Machine-learning estimates, not calculations

## hafnon, HfSiO4, O-site Se with an adjacent O vacancy, q = 0
surrogate r2SCAN results
migration barrier: 4.25 eV

## monoclinic ZrO2, Li_Zr substitution next to O replacing a Zr atom
ML-predicted HSE06 results
energy released by the reaction Li_Zr(-1) + O_Zr(0) → Li_Zr–O_Zr(-1): 1.39 eV

## wurtzite GaN, Ta-on-Ga substitution directly beside the Mn_i defect
surrogate HSE06 results
remark: shallow levels aren't counted
transition level above valence band (+1/0): 2.87 eV

## 3C-SiC (F-43m), first-neighbour pair formed by the Pd_Si substitutional defect and Te occupying one C site
estimated HSE06 results
reaction energy gain for Pd_Si(-1) + Te_C(+2) → Pd_Si–Te_C(+1): 1.53 eV

## Al2O3 (R-3c), migration of interstitial Ge, corundum, charge +2
surrogate r2SCAN results
long-range migration barrier: 2.43 eV

## sinoite (disilicon dinitride oxide), pair made of vanadium in an interstitial position and P incorporated on the Si sublattice
ML-estimated HSE results
complex binding energy (energy released on pairing) for Fermi level at the conduction band minimum: 1.01 eV

## monoclinic HfO2, In_Hf substitution next to a Hf vacancy
ML-HSE06 results
remark: shallow levels aren't counted
transition level above valence band (-1/-3): 2.12 eV

## ZrSiO4 (I41/amd), Ga migration by the interstitial mechanism, zircon-type, charge +3
ML-HSE06 results
migration enthalpy: 0.31 eV

## tetragonal SrTiO3, interstitial O beside Fe in place of one Ti atom
surrogate HSE06 results
remark: shallow levels aren't counted
transition level above valence band (+4/+3): 0.44 eV

## cubic Sc2O3 (Ia-3), Li at an interstitial site and B occupying one Sc site side by side
ML-estimated HSE06 results
binding energy of the complex formed via B_Sc(-2) + Li_i(+1) → B_Sc–Li_i(-1): 1.83 eV

## beta-Ga2O3 (C2/m), Se on the O sublattice adjacent to a single Si atom replacing Ga
estimated HSE06 results
binding energy (positive if they attract) (between neutral defects): -0.31 eV

## CdTe (F-43m), vacancy-mediated N diffusion, zinc-blende, on Te's site, paired with a vacancy of Te, charge 0
ML-estimated HSE06 results
diffusion barrier: 1.76 eV

## crystalline InGaZnO4, with Ga and Zn ordered in rows, Mg on In's site next to Se on O's site
surrogate HSE06 results
binding energy of the neutral pair: 1.12 eV

## 2H-WSe2 (P63/mmc), Si at a W site paired with a Ni interstitial
ML-predicted HSE06 results
binding energy with the Fermi level at mid-gap: 1.18 eV

## zinc-blende GaAs, 0 state of O on the As site paired with a As vacancy
ML-r2SCAN results
hopping barrier for long-range diffusion: 2.48 eV

## h-BN (P63/mmc), nearest-neighbour configuration of substitutional C on the N site and F at a site normally held by N
ML-estimated HSE06 results
binding energy when E_F lies at the valence band's top: 0.38 eV

## silicon, interstitial Cu next to interstitial Mn
ML-predicted HSE06 results
stabilization energy of the pair in Cu_i(+1) + Mn_i(+1) → Cu_i–Mn_i(+2): 0.1 eV

## β-Si3N4, In substituting for Si and a vacancy on the N sublattice side by side
estimated HSE06 results
binding energy associated with In_Si(-1) + v_N(-2) → In_Si–v_N(-3): 0.16 eV

## hexagonal La2O3, Mn on La's site next to Te on O's site
ML-predicted HSE06 results
remark: shallow levels aren't counted
thermodynamic +5/+4 level above the valence band: 0.85 eV

## Hf0.5Zr0.5O2 in hafnia's polar orthorhombic form, with Hf and Zr in alternate (001) planes, Al on Hf's site next to P on Hf's site
estimated HSE06 results
remark: shallow levels aren't counted
+1/0 ionization level above the VBM: 0.89 eV

## ZnS (F-43m), vanadium migration by the interstitial mechanism, zinc-blende, charge +1
ML-predicted HSE06 hybrid DFT results
migration barrier: 1.07 eV

## bulk 2H-MoS2, nearest-neighbor pair of Re in place of one Mo atom and substitutional K on the Mo sublattice
estimated HSE06 results
Fermi-level-dependent binding energy at mid-gap: 1.13 eV

## bixbyite Y2O3, Ti substituting for Y immediately neighbouring P on the Y sublattice
surrogate HSE06 results
association energy for P_Y(0) + Ti_Y(+1) → P_Y–Ti_Y(+1): 0.81 eV

## α-quartz SiO2 (P3221), single F atom replacing O directly beside Fe substituting for Si
estimated HSE06 results
energy gain upon F_O(-1) + Fe_Si(-1) → F_O–Fe_Si(-2): -0.28 eV

## wurtzite ZnO (P63mc), Al_Zn-Na_i pair
ML-estimated HSE06 results
binding energy for E_F pinned at mid-gap: -0.55 eV

## bixbyite In2O3 (Ia-3), P_In substitution paired with P on the O site
ML-estimated HSE06 results
binding energy (positive if they attract) (P_In(+2) + P_O(+3) → P_In–P_O(+5)): 0.55 eV

## bromellite (beryllium oxide), interstitial vanadium atom paired with a gallium substitutional on beryllium
surrogate HSE results
binding energy (positive if they attract) (Ga_Be(-1) + vanadium_i(-1) → Ga_Be–vanadium_i(-2)): 1.95 eV

## YF3, +2 state of Ge(i), orthorhombic
ML-HSE06 results
migration barrier: 1.38 eV

## TiO2 (I41/amd), interstitial Cr diffusion, anatase, charge +6
estimated r2SCAN results
long-range migration barrier: 1.85 eV

## zinc-blende ZnSe (F-43m), As on Zn's site next to Br on Se's site
surrogate HSE06 results
remark: shallow levels aren't counted
+1/0 ionization level above the VBM: 1.16 eV